{"compound": "a-HfO2 covered by largely disordered TaBe", "method": "ML-r2SCAN", "remark": "a learned potential made the glass", "unrelaxed interfacial separation energy per unit area [J/m²]": 3.67}
{"compound": "CuAs3O9", "space_group": "#12", "method": "ML-HSE06", "estimated energy gap [eV]": 2.40}
{"compound": "ZrP2O7", "space_group": "Pa-3", "system": "Mo on P's site", "method": "ML-HSE06", "remark": "further charges may be stable", "(1+/0) defect level above the top of the valence band [eV]": 3.70}
{"compound": "(11-22) CuSrO2 surface", "space_group": "#191", "method": "ML-r2SCAN", "ionization energy [eV]": 3.69}
{"compound": "Fm-3m CaF2 (110) on Fm-3m PbSe (111)", "method": "ML-r2SCAN+rVV10 with HSE06 band edges", "valence band lineup (film measured from the substrate) [eV]": -5.31}
{"compound": "Al9Sc3Hf2", "space_group": "#63", "method": "ML-r2SCAN", "plasma frequency [eV]": 3.02}
{"compound": "P63/mmc Ta2GaC(0001) on I41/amd SrCu2O2(100)", "method": "ML-r2SCAN+rVV10 with HSE06 band edges", "remark": "this method failed a lab check", "n-type barrier height [eV]": 1.19}
{"compound": "CaAl3P", "space_group": "I4mm", "method": "ML-r2SCAN", "plasma frequency [eV]": 4.99}
{"compound": "Y2Pt2Sn", "space_group": "C2/c", "method": "ML-r2SCAN", "plasma frequency [eV]": 2.58}
{"compound": "ABW-type LiZnAsO4·H2O", "method": "ML-r2SCAN", "K0 [GPa]": 37.9}
{"compound": "CdLi2SiTe4", "space_group": "#7", "method": "ML-r2SCAN+rVV10", "isotopically pure average lattice thermal conductivity at 300 K (r2SCAN, BTE) [W/m·K]": 2.05}
{"compound": "VRh on Si(001)", "method": "ML-r2SCAN", "energy per unit interface area [J/m²]": -0.40}
{"compound": "(112) Ga3CdY4 surface", "space_group": "#44", "method": "ML-BEEF-vdW, on RPBE's structures", "BEEF-vdW hydrogen adsorption energy E_ads [eV]": -0.82}
{"compound": "(112) RuNb11 surface", "space_group": "#71", "method": "ML-r2SCAN", "E_surf [J/m²]": 2.38}
{"compound": "Ca3USc2P6", "space_group": "C2/m", "system": "Mg on Sc's site", "method": "ML-DD-RSH-CAM", "remark": "further charges may be stable", "(0/1−) defect level above the top of the valence band [eV]": 0.07}
{"compound": "amorphous Zr50Al44Si6 oxide", "method": "ML-r2SCAN", "remark": "a learned potential made the glass", "static dielectric constant ε0": 15.6}